# Predictions of a model fitted to DFT (not simulated directly)

When YRh5/β-Ga2O3(010) is calculated with ML-r2SCAN, the interface energy is 0.25 J/m².
We ran ML-r2SCAN+rVV10 on W(110) [Im-3m] grown on rhombohedral Ba3As2O8(0001) (remark: this method failed a lab check) and found that its work of separation is 0.65 J/m².
When Si vacancy diffusion in calcium disilicide in P6_3/mmc, hexagonal (path: the easiest) is calculated with ML-r2SCAN on a learned potential's paths, the migration barrier is 0.44 eV.
We ran ML-r2SCAN on BeZn2P6 in Pna2_1, orthorhombic and found that its mean linear thermal expansion at 300 K is 6.6 ppm/K.
We ran ML-RPBE on the (100) surface plane of SrPt2Sb4 in P4_2/mnm, tetragonal and found that its adsorption energy of H by RPBE is 0.09 eV.
We ran ML-r2SCAN+rVV10 on Sb66P5Ag23Te6 glass (remark: a learned potential made the glass) and found that its density is 6.82 g/cm³.
When ScTi3Ni3Ir9 in C2/m, monoclinic is calculated with ML-r2SCAN, the shear modulus is 139 GPa.
When LuTe in Fm-3m is calculated with ML-r2SCAN+rVV10, the plasma frequency is 6.36 eV.
When Ti(0001) deposited on baddeleyite-type ZrO2(−111) is calculated with ML-r2SCAN+rVV10 with HSE06 band edges, the electron barrier is 1.03 eV.
We ran ML-r2SCAN+D4 on Na2Y7Cu7P15 in P4/mmm, tetragonal and found that its formation energy is -0.93 eV per atom.
When Rh2Sb/InGaP2(001) is calculated with ML-r2SCAN, the interface energy is 0.24 J/m².
When In4C2Cl3 in Pnma is calculated with ML-HSE06, the estimated band gap is 0.45 eV.